Properties predicted by machine learning for materials that may not exist:

Calculations on ZnS0.625Te0.375/InP on Zn0.625Cd0.375Se(001) with ML-HSE06+SOC (remark: this method failed a lab check) yield a conduction band discontinuity ΔE_c (positive if higher in InP) of -0.48 eV.